Estimated by a model fitted to DFT

Crystal; Symmetry; System; Theory; Result
monoclinic HfO2; -; As on Hf's site next to La on Hf's site; ML-estimated HSE06; reaction energy gain for As_Hf(+1) + La_Hf(-1) → As_Hf–La_Hf(0) 0.77 eV
m-ZrO2; -; Be on Zr's site next to Ta on Zr's site; surrogate HSE06; pair binding energy at total charge +2 0.08 eV
bixbyite In2O3; Ia-3; Y occupying one In site and Mn at an interstitial site on neighbouring sites; ML-estimated HSE06; binding energy (positive if they attract) (between neutral defects) 0.08 eV
alpha-Al2O3; R-3c; one Y atom in place of a host Al atom as a nearest neighbour of Fe on the Al sublattice; ML-predicted HSE06; binding energy of the -2 complex 0.42 eV
wurtzite GaN; -; one Ge atom in place of a host Ga atom immediately neighbouring the Mn-on-Ga substitution; ML-predicted HSE06; binding energy of the pair in charge state +1 0.09 eV
h-BN; -; complex of substitutional Sr on the B site and one Cl atom in an interstitial position at nearest-neighbour separation; surrogate HSE06; binding energy (positive if they attract) (Sr_B(-1) + Cl_i(0) → Sr_B–Cl_i(-1)) 2.02 eV
rutile TiO2; -; C_O-Li_Ti pair; ML-predicted HSE06; binding energy at E_F = the host's own trapped hole's level 0.83 eV
hexagonal GeO2; -; single Ba atom replacing Ge in the first coordination shell of S on the O sublattice; ML-estimated HSE06; defect-pair binding energy for Ba_Ge(0) + S_O(+1) → Ba_Ge–S_O(+1) 3.59 eV
HfZrO4; Pc; Re occupying one Hf site with the Sc_Hf substitutional defect as its nearest neighbour, an ordered alloy; ML-HSE06; binding energy with the Fermi level at the conduction band's bottom -0.5 eV
crystalline InGaZnO4, with Ga and Zn ordered in rows; -; Na substituting for In paired with interstitial K; ML-predicted HSE06; neutral binding energy 3.23 eV
Si2N2O; Cmc21; C on O's site next to Ti on Si's site; ML-predicted HSE06; reaction energy gain for C_O(+1) + Ti_Si(0) → C_O–Ti_Si(+1) 0.24 eV
zinc-blende GaSb; -; nearest-neighbor pair of Si in place of one Ga atom and P on the Sb site; ML-predicted HSE06; binding energy, neutral complex from neutral partners -0.08 eV
wurtzite AlN; -; Sn_Al-Zn_Al pair; ML-estimated HSE06; binding energy (Fermi level at the conduction band's bottom) -0.31 eV
wurtzite ZnO; P63mc; C-on-O substitution and one Y atom in place of a host Zn atom side by side; estimated HSE06; pair binding energy at total charge +2 -0.07 eV
4H-SiC; -; first-neighbour pair formed by Ba at a site normally held by C and Te on the Si sublattice; ML-predicted HSE06; E_B (neutral) 3.28 eV
rutile SnO2; -; Y-on-Sn substitution next to an interstitial Li atom; surrogate HSE06; binding energy with the Fermi level at the valence band's top 0 eV
CuAu-type InGaAs2; -; C_As substitution next to a N_As substitution, an ordered alloy; surrogate HSE06; binding energy (positive if they attract) (Fermi level at mid-gap) -0.19 eV
cubic Sc2O3; -; N substituting for O paired with Se replacing an O atom; ML-HSE06; binding energy (positive if they attract) (between neutral defects) 0.4 eV
zinc-blende GaAs; F-43m; extra Cr atom between lattice sites paired with Y at a site normally held by Ga at nearest-neighbour distance; ML-HSE06; binding energy (positive if they attract) (between neutral defects) 0.22 eV
zinc-blende AlAs; -; first-neighbour pair formed by a single Mn interstitial and the Na-on-Al substitution; surrogate HSE06; binding energy (positive if they attract) (Na_Al(-1) + Mn_i(+1) → Na_Al–Mn_i(0)) 1.65 eV
diamond cubic Si; Fd-3m; interstitial Cu next to interstitial Mn; ML-predicted HSE06; pair binding energy at total charge 0 0.87 eV
cubic CaF2; -; H_i interstitial beside a C_F substitution; estimated HSE06; binding energy (positive if they attract) (C_F(+3) + H_i(+1) → C_F–H_i(+4)) 0.67 eV
beta-Si3N4; -; nearest-neighbour configuration of an interstitial C atom and a single O atom replacing N; surrogate HSE06; binding energy (positive if they attract) (Fermi level at the valence band's top) -1.57 eV
quartz (silicon(IV) oxide); P3₂21; vanadium at an interstitial site adjacent to K substituting for Si; surrogate DFT-HSE06; E_b for neutral defects (positive if bound) 7.92 eV